Estimates for ideal, clean interfaces

monoclinic As2Te3(201)/rhombohedral RbTmO2(10-14) interface
functional: ML-predicted r²SCAN+rVV10
work of separation (WoS): 0.4 J m⁻²

Fm-3m Li2Se(110) on Cmcm Sr3Sn2O7(100)
functional: ML-predicted r²SCAN+rVV10
work of separation (WoS): 0.8 J m⁻²

cubic BaS(100)/cubic KZnF3(100) interface
functional: ML-predicted r²SCAN+rVV10
work of separation (WoS): 0.8 J m⁻²

hexagonal Pt2Si3(0001)/monoclinic MoO2(100) interface
functional: ML-predicted r²SCAN+rVV10
work of separation (WoS): 2.1 J m⁻²

Ag(001)/berlinite-type AlPO4(10−12) interface
functional: ML-predicted r²SCAN+rVV10
remark: this method failed a lab check: a work of adhesion's change between two substrates
interfacial cleavage energy: 0.4 J m⁻²

cubic Rb2S(111)/cubic SiC2N4(111) interface
functional: ML-predicted r²SCAN+rVV10
work of separation (WoS): 1.1 J m⁻²

Fm-3m CaF2(110) on Cmcm La3TaO7(001)
functional: ML-predicted r²SCAN+rVV10
work of separation (WoS): 1.7 J m⁻²

A15 Nb3Te(111)/cubic BaF2(111) interface
functional: ML-predicted r²SCAN+rVV10
remark: this method failed a lab check: work of separation
work of separation (WoS): 1.4 J m⁻²

monoclinic CuAl(11-2)/B2 TiTc(110) interface
functional: ML-predicted r²SCAN+rVV10
work of separation (WoS): 4 J m⁻²

cubic V3Si(100)/cubic BeS(100) interface
functional: ML-predicted r²SCAN+rVV10
remark: this method failed a lab check: work of separation
work of separation (WoS): 2.3 J m⁻²

P-6m2 NbN(10-10) on Pnma NiSi(111)
functional: ML-predicted r²SCAN+rVV10
work of separation (WoS): 2.4 J m⁻²

CuAu(101) on BaSO4(100) (baryte structure)
functional: ML-predicted r²SCAN+rVV10
remark: this method failed a lab check: a work of adhesion's change between two substrates
interfacial cleavage energy: 0.5 J m⁻²

orthorhombic FeAl6(111)/hexagonal NbSi2(10-10) interface
functional: ML-predicted r²SCAN+rVV10
work of separation (WoS): 2.9 J m⁻²

delafossite PtCoO2(0001)/hexagonal WC(11-20) interface
functional: ML-predicted r²SCAN+rVV10
work of separation (WoS): 6.4 J m⁻²

orthorhombic K2PtS2(011)/monoclinic TaON(11-1) interface
functional: ML-predicted r²SCAN+rVV10
work of separation (WoS): 0.7 J m⁻²

orthorhombic HfSi(001)/cubic CuI(110) interface
functional: ML-predicted r²SCAN+rVV10
remark: this method failed a lab check: work of separation
work of separation (WoS): 1.1 J m⁻²

tetragonal MnAl(001)/cubic SrMg(100) interface
functional: ML-predicted r²SCAN+rVV10
work of separation (WoS): 2.2 J m⁻²

cubic ScAl3(111)/L12 ScRh3(111) interface
functional: ML-predicted r²SCAN+rVV10
work of separation (WoS): 4.5 J m⁻²

pyrochlore Bi2Ru2O7(111)/rhombohedral Bi3Se4(0001) interface
functional: ML-predicted r²SCAN+rVV10
work of separation (WoS): 0.7 J m⁻²

hexagonal Zr5Si3(0001)/hexagonal La(0001) interface
functional: ML-predicted r²SCAN+rVV10
work of separation (WoS): 2.5 J m⁻²

Pm-3m NbO(110) on R-3m SrZrN2(10-14)
functional: ML-predicted r²SCAN+rVV10
remark: this method failed a lab check: work of separation
work of separation (WoS): 1.5 J m⁻²

P63/mmc Ti3Al(0001) on I4/mmm VNi3(112)
functional: ML-predicted r²SCAN+rVV10
work of separation (WoS): 4.9 J m⁻²

tetragonal Ba2Nb5O9(001)/orthorhombic SiSe2(010) interface
functional: ML-predicted r²SCAN+rVV10
remark: this method failed a lab check: work of separation
work of separation (WoS): 0.7 J m⁻²

SnSe(010) [Cmcm]/half-Heusler HoNiSb(110) interface
functional: ML-predicted r²SCAN+rVV10
work of separation (WoS): 1.1 J m⁻²